Estimates, from a fitted model

For each compound: ML-estimated electron affinity [eV]; ML-estimated electronic dielectric constant; ML-estimated thermal conductivity [W/(m K)]; ML-estimated bulk modulus K [GPa]; ML-estimated heat of formation [eV/atom]
Fe1 S4 Sr3 = 2.54 5.2 1.9 57 -1.95
BaRb2P8S2N8 = 1.72 4.12 2.9 42.4 -0.67
InH5CCl0.9Br2.1N2 = 3.44 3.06 0.9 12.2 -0.53
B0.8Al0.2As = 4.40 9.1 180 123 -0.17
Cs1 Ho1 Li2 Sb2 = 1.52 8.4 1.3 26.8 -0.88
Au1 K1 = 2.02 7.3 4.9 20.3 -0.26
H3 Sm1 = 3.22 7.5 5.3 78 -0.61
Cr6 Ru1 Se11 = 4.94 13.7 2.6 72 -0.67